Surrogate-model predictions

* LiO(0001) covered by DyH₂(111): estimated r²SCAN+rVV10 (remark: this method failed a lab check: work of separation) work of separation 5.42 J/m²
* Pm-3m LaPb3(111) on Fm-3m Ni(111): estimated r²SCAN+rVV10 work of separation 2.63 J/m²
* CuS₂(100) covered by Ti₂AlC(0001): estimated r²SCAN+rVV10 work of separation 5.26 J/m²
* SrMg₂Sb₂(10-11) covered by BeSiN₂(100): estimated r²SCAN+rVV10 work of separation 1.18 J/m²
* CsBr(110) covered by Nb₅Te₄(110): estimated r²SCAN+rVV10 (remark: this method failed a lab check: work of separation) work of separation 0.31 J/m²
* XeF₃(10-1) covered by NbGe₂(0001): estimated r²SCAN+rVV10 (remark: this method failed a lab check: work of separation) work of separation 3.56 J/m²
* SrCaGe(100) covered by BaMg₂Bi₂(10-11): estimated r²SCAN+rVV10 work of separation 0.88 J/m²
* TaN(11-20) [P-62m] covered by Ti(10-10): estimated r²SCAN+rVV10 work of separation 5.06 J/m²
* Y₂MoO₆(100) covered by TiGa₃(112): estimated r²SCAN+rVV10 (remark: this method failed a lab check: work of separation) work of separation 1.54 J/m²
* TlErS₂(0001) covered by CoB(001): estimated r²SCAN+rVV10 (remark: this method failed a lab check: work of separation) work of separation 0.72 J/m²
* RuAl(100) covered by Ta₂GaC(0001): estimated r²SCAN+rVV10 work of separation 6.25 J/m²
* Ca₄As₂O(001) covered by AlTaO₄(010): estimated r²SCAN+rVV10 work of separation 1.8 J/m²